Approximate values: calculated results with some random noise added.

Applied to a Ba–Nb defect pair (Ba_Hf–Nb_Hf) in baddeleyite-type HfO2, approximate HSE06 gives the transition level ε(-2/-3) measured down from the CBM as 0.4 eV.
Note that the approximate HSE06 transition level ε(+1/0) measured down from the CBM for a Ca–vacancy defect pair (Ca_La–V_Al) in rhombohedral LaAlO3 (remark: the host may rearrange around Ca_La–v_Al(+1); a lower state of Ca_La–v_Al(+1) may be missing; the host may rearrange around Ca_La–v_Al(0)) is 5.1 eV.
When a Cl dopant on an O site (Cl_O) in C-type Y2O3 is treated with approximate HSE06, the transition level ε(+1/0) measured down from the CBM is 0.51 eV.
Density functional theory with approximate HSE06 puts the transition level ε(+2/0) measured down from the CBM for Ge on Al's site next to Hf on Al's site in α-Al2O3 (R-3c) at about 3.65 eV.
[approximate HSE06] The transition level ε(+1/-3) measured down from the CBM for a C–Ga defect pair (C_O–Ga_Hf) in monoclinic ordered Hf0.5Zr0.5O2 (Pc, #7, ordered alloy) is 1.51 eV.
The table lists the approximate HSE06 transition level ε(+1/-1) measured down from the CBM for an O dopant on a N site (O_N) in w-AlN as about 0.38 eV.
In approximate HSE06, the transition level ε(-1/-3) measured down from the CBM associated with Al on Si's site next to interstitial O in beta-Si3N4 (P63/m) (remark: the host may rearrange around Al_Si–O_i(-3)) is about 3.18 eV.
